| formula | symmetry | functional | remark | predicted band-gap energy [eV] |
|---|---|---|---|---|
| KMgZrF7 | Cmcm | ML-HSE06 | - | 8.55 |
| Al₂Mg₂S | R3̄m, No. 166 | ML-HSE06 | - | 0.00 |
| W₃Te₂S₁₂ | P1, No. 1 | ML-DD-r²SCANH with spin-orbit coupling | - | 1.72 |
| Zn₂IrV | F4̄3m, No. 216 | ML-G0W0 with spin-orbit coupling | - | 0.30 |
| KNb3O8 | P4/mmm | ML-HSE06 | - | 3.23 |
| TiTaNbO4N2 | P-1 | ML-HSE06 | - | 2.90 |
| C₁₃H₁₄AgClN₂O₄S₂ | P1̄, No. 2 | ML-HSE06 | - | 3.74 |
| K₃CrO₇P | C2/m, No. 12 | ML-HSE06 | - | 4.11 |
| Rb3B6O10Br | R3m | ML-HSE06 | - | 6.64 |
| Al₁₈Mo₂O₃₆S | P3̄, No. 147 | ML-HSE06 | - | 3.59 |
| K2TiAg4Sn2Te7 | P21/c | ML-HSE06 | - | 1.18 |
| CdMgCs₈Po₂Te₄ | Fmm2, No. 42 | ML-HSE06 | - | 2.15 |
| PrK₂Cl₅ | Pnma, No. 62 | ML-HSE06 | 4f levels left out | 6.00 |
| As15Po2S16Br15 | P1 | ML-DD-r²SCANH with spin-orbit coupling | - | 2.09 |
| Rh₅Mo₄W | P4/mmm, No. 123 | ML-HSE06 | - | 0.00 |
| Ru₂Fr₃I₉ | P3̄m1, No. 164 | ML-HSE06 | - | 1.21 |